Li1 S6 Sc1 V2 (space group Fdd2) by ML-r²SCAN → mean electron effective mass 2.29 electron masses
Mg4 O16 P3 Si4 V1 (space group P4122) by ML-r2SCAN+U → mean electron effective mass 1.51 electron masses
Ca3 I3 P1 (space group Pm-3m) by ML-r2SCAN+rVV10 → mean electron effective mass 0.49 electron masses
Ge1 P3 Pb3 S16 Sn2 Tl3 (space group Pm) by ML-r2SCAN+rVV10 → mean electron effective mass 0.87 electron masses
C2 N1 S1 (space group P1) by ML-r2SCAN+rVV10 → mean electron effective mass 2.9 electron masses
Bi2SO5 (space group P2/c) by ML-r²SCAN → mean electron effective mass 0.74 electron masses
C11H9Cl2NO2 (space group P-1) by ML-r2SCAN+rVV10 → mean electron effective mass 6.8 electron masses
Nb3SeAt6Br (space group P3m1) by ML-r2SCAN+rVV10 → mean electron effective mass 1.47 electron masses
Au2 Cl2 S1 (space group P-1) by ML-r2SCAN+rVV10 → mean electron effective mass 0.51 electron masses
Tc2O5F4 (space group P21/c) by ML-r2SCAN+rVV10 → mean electron effective mass 12.9 electron masses
Hg3 Mg2 S8 Zn3 (space group P1) by ML-r2SCAN+rVV10, without spin-orbit coupling, over all directions → mean electron effective mass 0.203 electron masses
Ni1 O5 Zr2 (space group Cmmm) by ML-r2SCAN+U → mean electron effective mass 1.53 electron masses